Gd2Sn2O7 (space group Fd-3m), Gd migration by the vacancy mechanism, charge: 3, path: the easiest by ML-HSE06 on a learned potential's paths → migration energy 2.89 eV
Si0.67Na0.2Mg0.08P0.05Ox glass by ML-r2SCAN+rVV10 (remark: a learned potential made the glass) → elastic modulus 58 GPa
RaSr3Sb2O (space group I4mm) by ML-r2SCAN+rVV10 → electron band mass 0.250 m_0
Ge0.55Se0.32Te0.13 glass by ML-r2SCAN+D3 (remark: a learned potential made the glass) → form. energy -0.03 eV/atom